Estimated by a model fitted to DFT

crystal & symmetry & case & method & remark & result \\
\hline
h-BN & P63/mmc & extra Cr atom between lattice sites and the Co interstitial side by side & ML-HSE06 & shallow levels aren't counted & (0/-1) level measured from the valence band maximum 5.1 eV \\
polar orthorhombic HfO2 & - & nearest-neighbour configuration of the Ta_Hf substitutional defect and the K_i defect & ML-predicted HSE06 & shallow levels aren't counted & -2/-3 ionization level above the VBM 5.23 eV \\
alpha-Al2O3 & - & Sn substituting for Al immediately neighbouring Cd occupying one Al site & surrogate HSE06 & shallow levels aren't counted & ε(+2/+1) referenced to the valence band edge 0.12 eV \\
diamond cubic Si & Fd-3m & single Co interstitial in the first coordination shell of Ag at a site normally held by Si & estimated HSE06 & shallow levels aren't counted & +1/0 level, VBM-referenced 0.39 eV \\